Estimates for ideal, clean interfaces

| Compound | Method | Remark | Work of separation [J/m^2] |
|---|---|---|---|
| Pb(111)/Si<sub>3</sub>N<sub>4</sub>(0001) (β-silicon nitride structure) stack | ML-estimated r²SCAN+rVV10 | this method failed its lab check | 0.7 |
| Fm-3m CoSi2(111) on Cmcm InBr(010) | ML-estimated r²SCAN+rVV10 | this method failed a lab check: work of separation | 0.62 |
| YSb(100) (Fm-3m) with a TmIn<sub>3</sub>(100) (Pm-3m) overlayer | ML-estimated r²SCAN+rVV10 | - | 1.6 |
| Ba<sub>3</sub>SiO<sub>5</sub>(110) (I4/mcm) with a TiAl<sub>3</sub>(001) (I4/mmm) overlayer | ML-estimated r²SCAN+rVV10 | this method failed a lab check: work of separation | 1.68 |
| P6/mmm HfB2(11-20) on P4/nmm WO3(001) | ML-estimated r²SCAN+rVV10 | this method failed a lab check: work of separation | 2.36 |
| LaNi<sub>2</sub>(100) (Fd-3m) with a WC(11-20) (P-6m2) overlayer | ML-estimated r²SCAN+rVV10 | - | 3.79 |
| Ca<sub>4</sub>Sb<sub>2</sub>O(001) (I4/mmm) with a MoSi<sub>2</sub>(001) (I4/mmm) overlayer | ML-estimated r²SCAN+rVV10 | this method failed a lab check: work of separation | 1.1 |
| PbCl<sub>2</sub>(001) (Pnma) with an Y<sub>4</sub>C<sub>5</sub>(010) (Pbam) overlayer | ML-estimated r²SCAN+rVV10 | this method failed a lab check: work of separation | 1.33 |
| Cu<sub>2</sub>ZnSiTe<sub>4</sub>(103) (I-42m) with a MoP<sub>2</sub>(010) (Cmc2<sub>1</sub>) overlayer | ML-estimated r²SCAN+rVV10 | this method failed a lab check: work of separation | 0.67 |
| Sr<sub>2</sub>Ru<sub>3</sub>O<sub>10</sub>(100) (C2/m) with a ScS(100) (Fm-3m) overlayer | ML-estimated r²SCAN+rVV10 | - | 3.3 |
| La(111)/TiB(210) (FeB structure) stack | ML-estimated r²SCAN+rVV10 | this method has passed no lab check, and failed one on pairs that react | 2.75 |
| ZnGa<sub>2</sub>O<sub>4</sub>(100) (Fd-3m) with a CsPbBr<sub>3</sub>(010) (Pnma) overlayer | ML-estimated r²SCAN+rVV10 | - | 1.07 |
| NiAl(110)/TiO<sub>2</sub>(101) (rutile structure) stack | ML-estimated r²SCAN+rVV10 | this method failed a lab check: a work of adhesion's change between two substrates | 1.23 |
| P63/mmc Cr2AlC(0001) on R-3m GeSb2Te4(0001) | ML-estimated r²SCAN+rVV10 | this method failed a lab check: work of separation | 2.13 |
| Ta(110)/OsB<sub>2</sub>(210) (ruthenium diboride structure) stack | ML-estimated r²SCAN+rVV10 | this method has passed no lab check, and failed one on pairs that react | 5.02 |
| Sc<sub>2</sub>C(0001) (P-3m1) with a Bi(01-12) (R-3m) overlayer | ML-estimated r²SCAN+rVV10 | - | 2.3 |
| I41md NbP(103) on R-3 CaPdF6(10-11) | ML-estimated r²SCAN+rVV10 | this method failed a lab check: work of separation | 2.15 |
| Fm-3m Au(100) on P42/mnm CoF2(110) | ML-estimated r²SCAN+rVV10 | this method failed a lab check: work of separation | 0.74 |
| I4/mmm NbGa3(001) on P63/mmc Zr(10-10) | ML-estimated r²SCAN+rVV10 | - | 3.55 |
| NaCl(110) (Fm-3m) with a CaIn<sub>2</sub>P<sub>2</sub>(10-10) (P6<sub>3</sub>/mmc) overlayer | ML-estimated r²SCAN+rVV10 | - | 0.33 |
| P63/mmc C(0001) on F-43m AlSb(111)A | ML-estimated r²SCAN+rVV10 | this method failed a lab check: work of separation | 0.28 |
| Au(100) (Fm-3m) with a LaPt<sub>2</sub>(100) (Fd-3m) overlayer | ML-estimated r²SCAN+rVV10 | - | 3.1 |
| Pt(110) (Fm-3m) with a Ti<sub>2</sub>C(100) (Fd-3m) overlayer | ML-estimated r²SCAN+rVV10 | - | 4.69 |
| Cmcm CrB(010) on P4/mmm NbIr(101) | ML-estimated r²SCAN+rVV10 | - | 5.23 |